# Estimates from a network trained on simulations for known or invented materials (not first-principles results)

- NaCu3Ni4Ir12 (P6mm): ML-r²SCAN states at Fermi level 0.81 per eV per atom
- B15H12N4 (P-1): ML-r2SCAN + SOC conduction spin splitting coefficient α 0.0000 eV Å